Crystal  Symmetry  Theory  Real dielectric function ε_1(633 nm)
MgAg6Pt5  C2/m  ML-r²SCAN  -7.8
Ba2Au7In  P-4m2  ML-r²SCAN  -7.8
ordered Cd3Ga0.25Al0.75  P4/mmm  ML-r²SCAN  -30.4
Ag2Ta2Se5  P1  ML-r2SCAN+rVV10  9.0